Properties predicted by machine learning (not first-principles results):

With ML-r2SCAN+rVV10, we obtain for amorphous (ZrO₂)₀.₅₇(TiO₂)₀.₃₅₅(Ta₂O₅)₀.₀₇₅ (remark: a learned potential made the glass) a mean number of nearest neighbours around a cation of 6.20.

With ML-r2SCAN+rVV10, we obtain for amorphous C42Zr33Si25 oxynitride with 20% N (remark: a learned potential made the glass) a mean number of nearest neighbours around a cation of 4.53.

With ML-r2SCAN+rVV10, we obtain for amorphous (GeO₂)₀.₈₂₄(Nb₂O₅)₀.₁₇₆ (remark: a learned potential made the glass) a mean number of nearest neighbours around a cation of 4.46.

Calculations on amorphous (HfO₂)₀.₇₃₃(TiO₂)₀.₁₂₆(SiO₂)₀.₀₉₄(Ta₂O₅)₀.₀₄₇ with ML-r2SCAN+rVV10 (remark: a learned potential made the glass) yield a mean number of nearest neighbours around a cation of 6.04.